| Crystal | Space group | Method | Room-temperature resistivity [μΩ-cm] |
|---|---|---|---|
| Zr2Co2Rh2C5 | P1, no. 1 | ML-r²SCAN | 81 |
| Ti2NbBeB5 | P3m1, no. 156 | ML-GGA-PBEsol | 8 |
| La5Al2As | I4/mcm, no. 140 | ML-GGA-PBEsol | 199 |
| Ir5In2B4 | Cm | ML-GGA-PBEsol | 49 |
| Y3Ge2Si2 | C2/m | ML-r²SCAN | 38 |
| Ti3V2Sn12Mo | P3, no. 143 | ML-GGA-PBEsol | 100 |
| Fe2Al5 | P4/mbm, no. 127 | ML-GGA-PBEsol | 81 |
| CeHfN2 | R-3m, no. 166 | ML-r²SCAN | 20 |
| LiCaPd2Sb2 | P-3m1, no. 164 | ML-GGA-PBEsol | 26 |
| Y15Sn7GeIr14Au | R3m, no. 160 | ML-r²SCAN | 110 |
| LuIr2 | Fd-3m, no. 227 | ML-r²SCAN | 88 |
| NiZn2Hf6 | I4/mmm, no. 139 | ML-r²SCAN | 56 |